Estimated by a model fitted to DFT

{"compound": "film of Gd2BiO2(001) on Mo2N(001)", "method": "ML-predicted r2SCAN+rVV10", "separation work [J m⁻²]": 2.7}
{"compound": "film of AgCoO2(10-10) on AlAs(110)", "method": "ML-predicted r2SCAN+rVV10", "separation work [J m⁻²]": 1.3}
{"compound": "film of tetragonal YSi2(103) on HgCdO2(11-1)", "method": "ML-predicted r2SCAN+rVV10", "remark": "this method failed a lab check: work of separation", "separation work [J m⁻²]": 2}
{"compound": "P-3m1 Zr5Te6(11-20) on Pm-3m ThRh3(110)", "method": "ML-predicted r2SCAN+rVV10", "separation work [J m⁻²]": 3.5}
{"compound": "P63/mcm Ti5Si3(10-10) on Fm-3m KI(100)", "method": "ML-predicted r2SCAN+rVV10", "remark": "this method failed a lab check: work of separation", "separation work [J m⁻²]": 0.5}
{"compound": "film of PtGe(001) on YIr2(100)", "method": "ML-predicted r2SCAN+rVV10", "separation work [J m⁻²]": 3.2}
{"compound": "Au(111) on B-ended Mo2B(001) (CuAl2 structure)", "method": "ML-predicted r2SCAN+rVV10", "remark": "this method has passed no lab check, and failed one on pairs that react", "ideal work of separation (W_sep) [J m⁻²]": 2.8}
{"compound": "film of YIr2(110) on InAs(110)", "method": "ML-predicted r2SCAN+rVV10", "remark": "this method failed a lab check: work of separation", "separation work [J m⁻²]": 2.4}
{"compound": "film of CaAg(001) on cubic CdS(110)", "method": "ML-predicted r2SCAN+rVV10", "remark": "this method failed a lab check: work of separation", "separation work [J m⁻²]": 1.6}
{"compound": "Pd(001) on B-ended VB2(0001) (aluminium diboride structure)", "method": "ML-predicted r2SCAN+rVV10", "remark": "this method has passed no lab check, and failed one on pairs that react", "ideal work of separation (W_sep) [J m⁻²]": 4.3}
{"compound": "P4/nmm TaMoN(001) on Im-3m K(100)", "method": "ML-predicted r2SCAN+rVV10", "separation work [J m⁻²]": 0.6}
{"compound": "film of Ir(110) on Bi2O3(010)", "method": "ML-predicted r2SCAN+rVV10", "remark": "this method failed a lab check: work of separation", "separation work [J m⁻²]": 1.3}
{"compound": "film of Cr2AlC(0001) on CuTe(001)", "method": "ML-predicted r2SCAN+rVV10", "separation work [J m⁻²]": 2.3}
{"compound": "Pm-3m ThTe(111) on P42/mnm TiO2(101)", "method": "ML-predicted r2SCAN+rVV10", "remark": "this method failed a lab check: work of separation", "separation work [J m⁻²]": 2.8}
{"compound": "film of ZrSi(010) on BaMoO3(100)", "method": "ML-predicted r2SCAN+rVV10", "separation work [J m⁻²]": 1.8}
{"compound": "film of Hf5Si3(0001) on TaNi2(110)", "method": "ML-predicted r2SCAN+rVV10", "separation work [J m⁻²]": 4.5}